Surrogate-model predictions for materials that may not exist:

- Ba2FO12Si3Y3 (P63/m, no. 176): ML-r²SCAN high-frequency dielectric constant ε_∞ (r2SCAN) 3.14